formula	method	remark	gravimetric density [g cm⁻³]
glassy Ga$_{6}$Ge$_{28}$Si$_{22}$Te$_{44}$	ML-r2SCAN+rVV10	a learned potential made the glass	4.84
amorphous Mg80Ga20 oxide	ML-r2SCAN+rVV10	a learned potential made the glass	3.50
glassy (SnO$_{2}$)$_{0.773}$(Ga$_{2}$O$_{3}$)$_{0.135}$(In$_{2}$O$_{3}$)$_{0.092}$	ML-r2SCAN+rVV10	a learned potential made the glass	6.42
amorphous Hf79Al21 oxynitride with 62% N	ML-r2SCAN+rVV10	a learned potential made the glass	9.07